Calculated results with some random noise added

Formula, Space group, System, Theory, Fermi-level-dependent binding energy at mid-gap [eV]
diamond cubic Si, Fd-3m, Al on Si's site next to Sb on Si's site, approximate HSE06, 0.85